Estimated by a model fitted to DFT

Q: What does ML-predicted HSE06 hybrid DFT give for F on O's site next to Re on Si's site in alpha-quartz SiO2 (P3221) (remark: shallow levels aren't counted)?
A: The (0/-1) level relative to the valence band maximum is 5.71 eV.

Q: What does estimated HSE06 hybrid DFT give for a Be$_{\mathrm{Hf}}$-Fe$_{\mathrm{Hf}}$ pair in baddeleyite-type hafnium oxide?
A: The pair binding energy (neutral defects, energy released on pairing) is 0.87 eV.

Q: What does ML-predicted HSE06 hybrid DFT give for an As$_{\mathrm{In}}$-Hf$_{\mathrm{In}}$ pair in c-indium oxide?
A: The pair binding energy ((As$_{\mathrm{In}}$–Hf$_{\mathrm{In}}$)$^{+1}$ formed from As$_{\mathrm{In}}^{0}$ + Hf$_{\mathrm{In}}^{+1}$, energy released on pairing) is 0.25 eV.

Q: What does ML-estimated HSE06 hybrid DFT give for a Zn$_{\mathrm{Si}}$-V$_{\mathrm{O}}$ pair in zircon-type hafnium silicate?
A: The pair binding energy ((Zn$_{\mathrm{Si}}$–V$_{\mathrm{O}}$)$^{+1}$ formed from Zn$_{\mathrm{Si}}^{-1}$ + V$_{\mathrm{O}}^{+2}$, energy released on pairing) is 2.23 eV.

Task: estimate the estimated HSE06 hybrid DFT result for an As$_{\mathrm{C}}$-Pt$_{\mathrm{C}}$ pair in 4H-silicon carbide.
Answer: pair binding energy ((As$_{\mathrm{C}}$–Pt$_{\mathrm{C}}$)$^{+1}$ formed from As$_{\mathrm{C}}^{+1}$ + Pt$_{\mathrm{C}}^{0}$, energy released on pairing) 0.11 eV

Task: estimate the ML-predicted HSE06 hybrid DFT result for a F$_{\mathrm{O}}$-I$_{\mathrm{O}}$ pair in baddeleyite (zirconia).
Answer: pair binding energy ((F$_{\mathrm{O}}$–I$_{\mathrm{O}}$)$^{+4}$ formed from F$_{\mathrm{O}}^{+1}$ + I$_{\mathrm{O}}^{+3}$, energy released on pairing) -0.23 eV

Q: What does ML-predicted HSE06 hybrid DFT give for a C$_{\mathrm{N}}$-Si$_{\mathrm{B}}$ pair in h-boron nitride?
A: The pair binding energy (neutral defects, energy released on pairing) is 2.96 eV.

Task: estimate the ML-estimated HSE06 hybrid DFT result for a Ba$_{\mathrm{Be}}$-N$_{\mathrm{i}}$ pair in wurtzite beryllium oxide (P6$_3$mc, No. 186).
Answer: pair binding energy ((Ba$_{\mathrm{Be}}$–N$_{\mathrm{i}}$)$^{0}$ formed from Ba$_{\mathrm{Be}}^{0}$ + N$_{\mathrm{i}}^{0}$, energy released on pairing) 0.74 eV

Q: What does ML-r2SCAN meta-GGA give for the C–vacancy pair moving on the O sublattice in zircon-type ZrSiO$_4$ (q=+2)?
A: The migration barrier is 2.29 eV.

Task: estimate the ML-estimated HSE06 hybrid DFT result for a Cu$_{\mathrm{Ti}}$-F$_{\mathrm{O}}$ pair in rutile titanium dioxide (P4$_2$/mnm, No. 136).
Answer: pair binding energy ((Cu$_{\mathrm{Ti}}$–F$_{\mathrm{O}}$)$^{+2}$ formed from Cu$_{\mathrm{Ti}}^{+1}$ + F$_{\mathrm{O}}^{+1}$, energy released on pairing) 0.2 eV

Task: estimate the estimated HSE06 hybrid DFT result for a Mo$_{\mathrm{Ga}}$-Sc$_{\mathrm{Ga}}$ pair in gallium nitride.
Answer: pair binding energy (neutral defects, energy released on pairing) 0.15 eV

Q: What does ML-estimated HSE06 hybrid DFT give for B on Sc's site next to N on O's site in cubic Sc2O3 (Ia-3) (remark: shallow levels aren't counted)?
A: The (+5/+4) level's depth below the conduction band minimum is 5.42 eV.

Task: estimate the ML-estimated HSE06 hybrid DFT result for a Cd$_{\mathrm{Zn}}$-Se$_{\mathrm{i}}$ pair in zinc selenide.
Answer: pair binding energy ((Cd$_{\mathrm{Zn}}$–Se$_{\mathrm{i}}$)$^{0}$ formed from Cd$_{\mathrm{Zn}}^{0}$ + Se$_{\mathrm{i}}^{0}$, energy released on pairing) 0.11 eV

Task: estimate the ML-HSE06 hybrid DFT result for Fe on Al's site next to interstitial Cl in wurtzite AlN (P63mc) (remark: shallow levels aren't counted).
Answer: (0/-1) level relative to the valence band maximum 3.58 eV

Task: estimate the ML-HSE06 hybrid DFT result for a H$_{\mathrm{i}}$-Ni$_{\mathrm{i}}$ pair in cubic boron arsenide (F$\bar{4}$3m, No. 216).
Answer: pair binding energy (neutral defects, energy released on pairing) 0.44 eV

Q: What does ML-HSE06 hybrid DFT give for a La$_{\mathrm{Zr}}$-Cu$_{\mathrm{i}}$ pair in HZO (Pc, No. 7) (alloy in an ordered configuration)?
A: The pair binding energy ((La$_{\mathrm{Zr}}$–Cu$_{\mathrm{i}}$)$^{+1}$ formed from La$_{\mathrm{Zr}}^{-1}$ + Cu$_{\mathrm{i}}^{+2}$, energy released on pairing) is 0.45 eV.

Task: estimate the ML-HSE06 hybrid DFT result for a C$_{\mathrm{O}}$-V$_{\mathrm{Sn}}$ pair in rutile tin dioxide.
Answer: pair binding energy (E$_F$ at the CBM, energy released on pairing) 4.58 eV

Task: estimate the ML-predicted HSE06 hybrid DFT result for a B$_{\mathrm{Sn}}$-In$_{\mathrm{Sn}}$ pair in α-tin monoxide (remark: shallow levels aren't counted).
Answer: (0/-1) level relative to the valence band maximum 0.6 eV

Task: estimate the estimated HSE06 hybrid DFT result for an As$_{\mathrm{W}}$-La$_{\mathrm{W}}$ pair in 2H-tungsten diselenide (P6$_3$/mmc, No. 194) (remark: shallow levels aren't counted).
Answer: (0/-1) level relative to the valence band maximum 0.53 eV

Task: estimate the ML-HSE06 hybrid DFT result for a Ca$_{\mathrm{Mg}}$-V$_{\mathrm{Mg}}$ pair in magnesium oxide.
Answer: pair binding energy (neutral defects, energy released on pairing) 0.65 eV

Q: What does surrogate HSE06 hybrid DFT give for La on Ga's site next to Li on Ga's site in β-Ga2O3 (C2/m) (remark: shallow levels aren't counted)?
A: The (+1/0) level relative to the valence band maximum is 1.17 eV.

Task: estimate the ML-HSE06 hybrid DFT result for a Sn$_{\mathrm{Ce}}$-K$_{\mathrm{i}}$ pair in ceria (CeO$_2$) (remark: shallow levels aren't counted).
Answer: (+1/0) level relative to the valence band maximum 3.11 eV

Q: What does ML-estimated r2SCAN meta-GGA give for the Nb–vacancy pair moving on the Cd sublattice in cadmium telluride (q=+1)?
A: The migration barrier is 1.54 eV.

Q: What does estimated HSE06 hybrid DFT give for a Ca$_{\mathrm{Al}}$-S$_{\mathrm{O}}$ pair in sapphire (alumina)?
A: The pair binding energy ((Ca$_{\mathrm{Al}}$–S$_{\mathrm{O}}$)$^{-1}$ formed from Ca$_{\mathrm{Al}}^{-1}$ + S$_{\mathrm{O}}^{0}$, energy released on pairing) is 0.15 eV.